Values estimated by a neural network for real and hypothetical materials (not first-principles results).

Compound; Symmetry; System; Functional; Workfunction [eV]
Y3ScAg2 (112) surface; P4/mmm, No. 123; -; ML-r2SCAN meta-GGA; 3.3
ZnIn2; I4/mcm; (112) surface; ML-r2SCAN meta-GGA; 4.0
HfIn8Hg7 (111) surface; Pm-3m, No. 221; -; ML-r2SCAN meta-GGA; 4.0
Mg4NiPt3 (116) surface; I4/mmm, No. 139; -; ML-r2SCAN meta-GGA; 4.1